formula & space group & method & speed of longitudinal sound waves [km/s] \\
\hline
trigonal HGa$_3$P$_2$Se$_2$ & P$\bar{3}$ & ML-r2SCAN & 3.98 \\
orthorhombic gadolinium oxytelluride & P2$_1$2$_1$2 & ML-r2SCAN & 4.14 \\
monoclinic La$_2$V$_4$GeP$_3$ & P2$_1$/c & ML-r2SCAN & 5.53 \\
cubic Ac$_2$Al$_{14}$In$_2$Fe$_7$Ir & P$\bar{4}$3m & ML-r2SCAN & 5.35 \\
orthorhombic Cr$_3$Mn$_3$B$_8$ & Pmm2 & ML-r2SCAN & 9.12 \\
MgMo2Ir3 & P4/mmm & ML-r2SCAN & 5.34 \\
La2RuPt3Al4 & P-4m2 & ML-r2SCAN & 4.41 \\
monoclinic LaYAgAu & Pc & ML-r2SCAN & 3.28 \\
monoclinic CuScSe$_2$ & C2/m & ML-r2SCAN+rVV10 & 4.54 \\
monoclinic CrFe$_2$InC & C2/m & ML-r2SCAN & 5.70 \\
hexagonal Cu$_3$Ti$_4$O$_{12}$ & P6$_3$/mmc & ML-r2SCAN+U & 8.23 \\
tetragonal Nb$_5$Al$_3$CoGe$_3$Os$_6$ & I4/mmm & ML-r2SCAN & 5.68 \\
tetragonal Sr$_3$La$_8$Y$_5$Ga$_2$Pd$_8$ & I$\bar{4}$ & ML-r2SCAN & 3.31 \\
orthorhombic LaCdZr$_2$N$_4$ & Cmcm & ML-r2SCAN & 6.61 \\
tetragonal YCaBN & P4/nmm & ML-r2SCAN & 6.25 \\
orthorhombic HfZrPd$_2$ & Amm2 & ML-r2SCAN & 4.35 \\